1. Sr4CuYAl2 intermetallic [P4/mmm]: ML-r²SCAN single-crystal elastic constant C13 18 GPa
2. La3PO3 [C2/m]: ML-r²SCAN single-crystal elastic constant C13 57 GPa
3. Ba3Pd4Cu2 intermetallic [C2/m]: ML-r²SCAN single-crystal elastic constant C13 37 GPa
4. Mg8Al [I4/mmm]: ML-r²SCAN single-crystal elastic constant C13 31 GPa
5. Al2TeO6 [Pnnm]: ML-r²SCAN single-crystal elastic constant C13 103 GPa
6. PtCoZn [I4mm]: ML-r²SCAN single-crystal elastic constant C13 167 GPa
7. Sc5Rh6In intermetallic [Cmmm]: ML-r²SCAN single-crystal elastic constant C13 111 GPa
8. SbNiTaO6 [P42nm]: ML-r²SCAN+U and HSE06 single-crystal elastic constant C13 146 GPa